Rough figures, taken from calculations and perturbed at random

approximate HSE06 predicts that Mg on Si's site next to vanadium (V, which isn't a vacancy) on Si's site in 4H-SiC in P63mc (remark: at or just beyond a band edge in HSE06) has a (-3/-2) defect level below the bottom of the conduction band of -0.17 eV. approximate HSE06 predicts that the first-neighbour pair formed by the Be_Ga substitutional defect and an empty Ga lattice site in wurtzite GaN (remark: Be_Ga–v_Ga(-4) may not be converged; Be_Ga–v_Ga can rearrange into a lower defect) has a -3/-4 level below the conduction band minimum of 0.4 eV.